Surrogate-model predictions for known or invented materials (not first-principles results).

Formula  Space group  Case  Theory  Remark  Defect formation energy at mid-gap [eV]
CuGaO2  R-3m  Mn interstitial, at the defect's most favorable μ limit  ML-r2SCAN with HSE06 band edges  further charges may be stable  4.25
monoclinic perovskite BiScO3  -  Ni interstitial, at the defect's most favorable μ limit  ML-r2SCAN with HSE06 band edges  further charges may be stable  1.60